ML estimates for possibly hypothetical materials (not calculations)

* NiLi2Zn [P4/mmm]: ML-DFT-r2SCAN vibrational free energy (600 K) -101 meV/atom
* MgPtF6 [P-1]: ML-DFT-r2SCAN vibrational free energy (600 K) -66 meV/atom
* BaSr2FePtO10 [P1]: ML-r²SCAN+U vibrational free energy (600 K) -77 meV/atom
* BaCa2S3 [P-3m1]: ML-r²SCAN+rVV10 vibrational free energy (600 K) -145 meV/atom
* Ho4O4Se3 [Amm2]: ML-DFT-r2SCAN vibrational free energy (600 K) -118 meV/atom
* Ca2ScAlO5 [Ima2]: ML-r²SCAN+U vibrational free energy (600 K) -37 meV/atom
* As4Te3Se3 [Cm]: ML-r²SCAN+rVV10 vibrational free energy (600 K) -216 meV/atom
* PtCo3(CO3)4 [R32]: ML-r²SCAN+U vibrational free energy (600 K) 10 meV/atom